amorphous Mo43Zr25Al17La15 by ML-r2SCAN meta-GGA (remark: a learned potential made the glass) => ΔE_form 0.1 eV atom⁻¹
FeLaO4 (P-1) by ML-r2SCAN+U+rVV10 (remark: without LO-TO splitting) => highest-frequency Γ mode without LO–TO splitting 817 1/cm
a-SiO2/(Zr,Ge)Ox/a-HfO2 (Zr:Ge = 75:25 in the interlayer) by ML-r2SCAN meta-GGA (remark: a learned potential made the glass; this method failed a lab check; the HfO2 is largely crystalline) => change in threshold voltage -0.09 V
(010) bismuth antimonate surface (P2/c) by ML-r2SCAN meta-GGA => IP 6.4 eV
MgZn7Te8 (F-43m), (110) surface by an ML model of the study of adsorption in HSE06 (starting from r2SCAN+rVV10's structures) => HSE06 adsorption energy of CO -0.4 eV
amorphous Cu7Ge7Te63Se23 by ML-r2SCAN+rVV10 (remark: a learned potential made the glass) => mass density (ρ) 5.4 g/cm3
amorphous (Ta2O5)0.266(TiO2)0.494(SiO2)0.241 by ML-r2SCAN with HSE06's shift (remark: a learned potential made the glass; this method failed a lab check) => estimated optical band gap Eg from the Tauc plot 4.4 eV
KBi(CO3)2 (R-3) by ML-r2SCAN meta-GGA => rigidity modulus 18 GPa